Li2InGaS4 (space group I-4)    ML-estimated band gap    3.6 electron volts
> what's the room-temperature ML-estimated band gap E_g of MnSn0.4Zr0.6TeO6?
2.75 electron-volts
fwiw the ML-estimated band gap of Ca0.8Sr0.2AgP is 1.51 electronvolts
# ML-estimated fundamental gap of ZrCuS3: 1.41 electronvolts
What's the ML-estimated fundamental gap of K2Fe(BrO3)5? It's 3.09 eV.
MgZn2Te3 (Pmmn) datasheet
ML-estimated band-gap energy (typ.): 2.3 electronvolts
Eu3FeReH15 | ML-estimated band gap | 2.32 eV
SrCuBiSe3 has a room-temperature ML-estimated energy gap of 1.4 eV.
The standard ML-estimated forbidden gap of Ba8Pd3Hg3S18 is 1.15 electron volts.
Reminder to self: ML-estimated band gap of Cs2As2Pd2Se6S = 0.91 eV.
MgZn4Se4S has a room-temperature ML-estimated band gap of 3.18 eV.
SrTiGe2O7 (ML-estimated forbidden gap: 4.75 electron volts)
For Cs0.7Rb0.3HS, the room-temperature ML-estimated fundamental band gap is 4.21 electron-volts.
The ML-estimated band gap of NaFeW2O7.95S0.05 is 2.00 electron-volts at ambient temperature.
pretty sure the ML-estimated band gap of Sr6Si4Sb2S17 is 2.59 eV
Eu2Au5FO9 possesses an ML-estimated band gap of 2.40 eV.